## Cd(0001) on KBr(001) (rock salt structure)
ML-r²SCAN+rVV10 results
remark: this method failed a lab check
ideal work of separation: 0.29 J/m^2

## CuPd(110)/Al-terminated Ti₂AlC(0001) interface
ML-r²SCAN+rVV10 results
remark: this method failed a lab check
ideal work of separation: 3.92 J/m^2

## Cr(110)/Mo-terminated SrMoO₃(001) interface
ML-r²SCAN+rVV10 results
remark: this method failed a lab check
ideal work of separation: 2.79 J/m^2

## Rh(001)/Si-terminated CoSi(111) interface
ML-r²SCAN+rVV10 results
remark: this method failed a lab check
ideal work of separation: 4.65 J/m^2

## Ca(111)/TaSi₂(112̄1) interface
ML-r²SCAN+rVV10 results
remark: this method failed a lab check
ideal work of separation: 2.13 J/m^2

## RuAl(110)/CoSi(001) interface
ML-r²SCAN+rVV10 results
remark: this method failed a lab check
ideal work of separation: 3.94 J/m^2

## Al(111)/ZnTiO₃(101̄4) interface
ML-r²SCAN+rVV10 results
remark: this method failed a lab check
ideal work of separation: 1.25 J/m^2

## Ir(001)/HfSi₂(111) interface
ML-r²SCAN+rVV10 results
remark: this method failed a lab check
ideal work of separation: 5.05 J/m^2

## Pb(111) on Si2N2O(110) (sinoite structure)
ML-r²SCAN+rVV10 results
remark: this method failed a lab check
ideal work of separation: 0.89 J/m^2

## Rh(001)/Li₂O(110) interface
ML-r²SCAN+rVV10 results
remark: this method failed a lab check
ideal work of separation: 1.56 J/m^2

## Rh(111)/rock salt-structured TaN(001) interface
ML-r²SCAN+rVV10 results
remark: this method failed a lab check
ideal work of separation: 4.30 J/m^2

## W(110)/Ti-terminated Ti₅Si₃(101̄1) interface
ML-r²SCAN+rVV10 results
remark: this method failed a lab check
ideal work of separation: 4.45 J/m^2

## RuAl(110)/YSi(111) interface
ML-r²SCAN+rVV10 results
remark: this method failed a lab check
ideal work of separation: 3.10 J/m^2

## Sr(111) on AlN(11−20) (wurtzite structure)
ML-r²SCAN+rVV10 results
remark: this method failed a lab check
ideal work of separation: 1.20 J/m^2

## V(110) on In2O3(110) (bixbyite structure)
ML-r²SCAN+rVV10 results
remark: this method failed a lab check
ideal work of separation: 3.72 J/m^2

## Zn(0001)/CoSi(001) interface
ML-r²SCAN+rVV10 results
remark: this method failed a lab check
ideal work of separation: 2.02 J/m^2

## AgMg(110)/VC(110) interface
ML-r²SCAN+rVV10 results
remark: this method failed a lab check
ideal work of separation: 2.83 J/m^2

## Pt(111) on Li2SiO3(100) (lithium metasilicate structure)
ML-r²SCAN+rVV10 results
remark: this method failed a lab check
ideal work of separation: 0.61 J/m^2

## Re(0001) on HfO2(001) (tetragonal zirconia structure)
ML-r²SCAN+rVV10 results
remark: this method failed a lab check
ideal work of separation: 1.56 J/m^2

## Ta(110)/CoSi₂(111) interface
ML-r²SCAN+rVV10 results
remark: this method failed a lab check
ideal work of separation: 4.54 J/m^2

## Os(0001)/KCl(001) interface
ML-r²SCAN+rVV10 results
remark: this method failed a lab check
ideal work of separation: 0.44 J/m^2

## CuAu(101)/La₂SiO₅(100) interface
ML-r²SCAN+rVV10 results
remark: this method failed a lab check
ideal work of separation: 0.89 J/m^2

## Au(001)/N-terminated MoN(112̄0) interface
ML-r²SCAN+rVV10 results
remark: this method failed a lab check
ideal work of separation: 1.00 J/m^2

## V(110)/Mo₂C(101) interface
ML-r²SCAN+rVV10 results
remark: this method failed a lab check
ideal work of separation: 5.22 J/m^2

## CuPd(110)/polar orthorhombic hafnia-structured HfO₂(100) interface
ML-r²SCAN+rVV10 results
remark: this method failed a lab check
ideal work of separation: 1.29 J/m^2

## La(001)/Ti-terminated Ti₂GaC(0001) interface
ML-r²SCAN+rVV10 results
remark: this method failed a lab check
ideal work of separation: 2.70 J/m^2

## Ir(001)/diamond-structured C(110) interface
ML-r²SCAN+rVV10 results
remark: this method failed a lab check
ideal work of separation: 5.47 J/m^2

## Pd(001)/Ta-terminated tungsten carbide-structured TaN(101̄2) interface
ML-r²SCAN+rVV10 results
remark: this method failed a lab check
ideal work of separation: 4.99 J/m^2

## CuZn(110)/V-terminated V₂AlC(0001) interface
ML-r²SCAN+rVV10 results
remark: this method failed a lab check
ideal work of separation: 4.14 J/m^2

## Ta(110)/Sn-terminated Zr₂SnC(0001) interface
ML-r²SCAN+rVV10 results
remark: this method failed a lab check
ideal work of separation: 3.55 J/m^2

## Bi(0001)/bixbyite-structured In₂O₃(110) interface
ML-r²SCAN+rVV10 results
remark: this method failed a lab check
ideal work of separation: 0.69 J/m^2

## Ta(110) on RuB2(210) (ruthenium diboride structure)
ML-r²SCAN+rVV10 results
remark: this method failed a lab check
ideal work of separation: 4.79 J/m^2